Rough figures, taken from calculations and perturbed at random

compound; symmetry; case; functional; remark; result
GaSb; F-43m; In interstitial [+1], zinc-blende; approximate r2SCAN; -; migration barrier (in all three dimensions) 1.76 eV
WS2; -; Pd_i [0], bulk 2H; approximate HSE06; -; migration barrier (within the (0 0 1) plane) 0.7 eV
ZnO; P63mc; Ga migration by the interstitial mechanism, wurtzite, charge +3; approximate r2SCAN; In r2SCAN a form with the displaced host atom further from the guest, or the host further rearranged, lies up to 0.3 eV below the lowest compact form; diffusion barrier (within the (0 0 1) plane) 1.39 eV
HfSiO4; I41/amd; carbon hopping via vacancies, zircon-type, on O's site, paired with a vacancy of O, charge -2; approximate HSE06; At the highest saddle the closed shell isn't the lowest electronic state; migration barrier (along [0 1 0]) 4.09 eV
Pt; Fm-3m; Zr_Pt with a neighbouring V_Pt, fcc; approximate r2SCAN; -; migration barrier (in all three dimensions) 0.55 eV
BN; -; +2 state of Zr on interstitial sites, zinc-blende; approximate HSE06; -; migration barrier (in all three dimensions) 3.91 eV
Ti; P63/mmc; Al(Ti) diffusing via V(Ti), hcp; approximate r2SCAN; -; long-range migration barrier (within the (0 0 1) plane) 1.1 eV
LiTaO3; R3c; vacancy-assisted C on O sites (with V_O) with charge 0, rhombohedral; approximate HSE06; The lowest form's or the saddle's largest moves, in the smaller cell and then in HSE06, add up to over 0.8 Å, so HSE06's value is less sure; activation energy for migration (within the (0 0 1) plane) 1.8 eV
Ge; -; B_Ge bound to a nearest-neighbour Ge vacancy with charge -1, diamond-cubic; approximate r2SCAN; At the lowest form or the saddle a carrier is only weakly bound, and spreads over much of the supercell; rate-limiting migration barrier (in all three dimensions) 2.1 eV
ZrSiO4; I41/amd; K interstitial [+1], zircon-type; approximate r2SCAN; -; kinetic barrier to long-range diffusion (along [0 0 1]) 0.16 eV
fluorite CaF2; -; Zr in interstitial configuration in the +4 charge state; approximate r2SCAN; "2 of the search's elastic bands or relaxations gave no result, which could hide a lower path; In r2SCAN a form with the displaced host atom further from the guest, or the host further rearranged, lies up to 0.8 eV below the lowest compact form; The r2SCAN search in 324 sites also met a path whose top is at only about 2.4 eV; The lowest form's or the saddle's largest moves, in the smaller cell and then in HSE06, add up to over 0.8 Å, so HSE06's value is less sure"; migration barrier (in all three dimensions) 3.14 eV
fcc Ag; -; Mg(Ag) diffusing via V(Ag); approximate r2SCAN; -; kinetic barrier to long-range diffusion (in all three dimensions) 0.83 eV
Al2O3; -; Be in interstitial configuration, q = +2, θ-phase; approximate r2SCAN; -; diffusion barrier (along [0 1 0]) 0.46 eV
La2O3; P-3m1; Mg in interstitial configuration, q = +2, hexagonal; approximate r2SCAN; The lowest form's or the saddle's largest moves, in the smaller cell and then in HSE06, add up to over 0.8 Å, so HSE06's value is less sure; diffusion barrier (within the (0 0 1) plane) 1.15 eV